Machine-learning estimates for materials that may not exist (not calculations)

Within ML-r2SCAN shifted to the HSE06 gap, monoclinic LaTeO3F (P21/m, monoclinic) is found to have a refractive index at 589 nm of 1.81. Within ML-DFT (r2SCAN), hexagonal Ti2HfP6 (P6/mmm, hexagonal) is found to have a mean imaginary part of the interband dielectric function from 800 to 2500 nm of 25.9. triclinic Ce3N3H3I3 (P1, triclinic) was studied in ML-r2SCAN+rVV10 shifted to the HSE06 gap, where its refractive index at 589 nm equals 2.21. AgScSe2 (R-3m) was studied in ML-r2SCAN+rVV10, where its frequency of the uppermost LO branch as q → 0 equals 296 cm^-1. Within ML-r2SCAN+U, tetragonal TiCoSbO6 (P42nm, tetragonal) is found to have a separation between the lowest conduction band and the next one of the same spin of 0.02 eV. Within ML-DFT (r2SCAN), trigonal PdPtTi (P-3m1, trigonal) is found to have an electrical resistivity times electron MFP of 12.7 ×10⁻¹⁶ Ω m². Within ML-DFT (r2SCAN), NaGaAgPdF11 (P-1) is found to have an elastic modulus c12 of 17 GPa. triclinic Si14H13ClO4 (P-1, triclinic) was studied in ML-r2SCAN + spin-orbit coupling, where its spin splitting ΔEVB equals 0.00 meV.